These calculated values have been blurred a little, so none is exact.

For Al migration by the vacancy mechanism in ZnS (F-43m, zinc-blende, on Zn's site, paired with a vacancy of Zn, charge -1), approximate r2SCAN gives the top of the highest hop in which the guest moves as 1.24 eV.
When migration of the Ti(Al)–V(Al) pair in zinc-blende AlAs (F4̄3m, no. 216, q = -2) is treated with approximate r2SCAN, the top of the highest hop in which the guest moves is about 0.62 eV.
In this work, the top of the highest hop in which the guest moves for migration of the Ti(Sc)–V(Sc) pair in bixbyite Sc₂O₃ (Ia3̄, no. 206, q = -2) at the approximate HSE06 level is 3.2 eV.
What does approximate HSE06 give for the top of the highest hop in which the guest moves of migration of the C(O)–V(O) pair in bixbyite In₂O₃ (Ia3̄, no. 206, q = 0) (remark: r2SCAN's barrier changed by -0.36 eV from the smaller supercell to the larger, so it may not be converged in the cell's size)? 1.8 eV.
